Machine-learning estimates, not calculations

Q: What does estimated HSE06 give for the Mn-on-Al substitution and the Li-on-Al substitution side by side in wurtzite AlN?
A: The pair binding energy at total charge +2 is 0.47 eV.

Task: estimate the ML-HSE06 result for the nearest-neighbour configuration of In at a site normally held by Hf and one Sc atom in place of a host Hf atom in HfZrO4 in Pc (an ordered alloy).
Answer: complex binding energy for total charge -2 -0.13 eV

Q: What does ML-predicted HSE06 give for the nearest-neighbour pair of Nb substituting for In and Si occupying one In site in bixbyite In2O3 in Ia-3?
A: The binding energy when E_F lies at the host's own trapped hole's level is -0.08 eV.

Q: What does ML-estimated HSE06 give for the Cd-on-Sn substitution with Li occupying one Sn site as its nearest neighbour in litharge-type SnO?
A: The binding energy (positive if they attract) (Cd_Sn(0) + Li_Sn(-1) → Cd_Sn–Li_Sn(-1)) is 0.16 eV.

Q: What does surrogate HSE06 give for As on In's site next to Sn on In's site in zinc-blende InP in F-43m?
A: The neutral complex dissociation energy is 0.14 eV.

Q: What does ML-HSE06 give for K on Si's site next to interstitial H in 3C-SiC?
A: The pair binding energy at total charge -2 is 3.02 eV.

Task: estimate the surrogate HSE06 result for the Hf_Ga-Mn_Ga pair in wurtzite GaN.
Answer: binding energy for all-neutral constituents 2.22 eV

Task: estimate the ML-HSE06 result for substitutional Zr on the W site in the first coordination shell of substitutional Re on the W site in 2H-WSe2 in P63/mmc.
Answer: charge-neutral pair binding energy 1.44 eV

Task: estimate the estimated HSE06 result for the V_Te-V_Zn pair in cubic ZnTe.
Answer: binding energy associated with v_Te(0) + v_Zn(-2) → v_Te–v_Zn(-2) 0.62 eV

Q: What does ML-predicted HSE06 give for the I_O-Cr_i pair in rutile GeO2?
A: The binding energy, neutral complex from neutral partners is 0.44 eV.

Q: What does ML-estimated HSE06 give for a nearest-neighbor pair of a Li_i interstitial and a lanthanum atom occupying a strontium site in tetragonal SrTiO3?
A: The binding energy (positive if they attract) (Fermi level at mid-gap) is -0.17 eV.

Q: What does ML-estimated HSE06 give for the first-neighbour pair formed by a single Mo atom replacing W and Te on the S sublattice in 2H-WS2?
A: The binding energy associated with Mo_W(0) + Te_S(0) → Mo_W–Te_S(0) is -0.11 eV.

Q: What does ML-HSE06 give for the first-neighbour pair formed by interstitial H and Be substituting for Hf in baddeleyite-type HfO2?
A: The association energy for Be_Hf(-2) + H_i(-1) → Be_Hf–H_i(-3) is 0.02 eV.

Q: What does ML-HSE06 give for Sr on the La sublattice with an interstitial K atom as its nearest neighbour in A-La2O3?
A: The binding energy for all-neutral constituents is 5.03 eV.

Q: What does ML-predicted HSE06 give for Y on Si's site next to interstitial K in α-quartz SiO2?
A: The energy gain upon Y_Si(0) + K_i(+1) → Y_Si–K_i(+1) is 0.83 eV.

Task: estimate the surrogate HSE06 result for the nearest-neighbour pair of the Cl_O substitutional defect and the S_O substitutional defect in corundum (Al2O3).
Answer: binding energy (positive if they attract) (Cl_O(+1) + S_O(+4) → Cl_O–S_O(+5)) -0.69 eV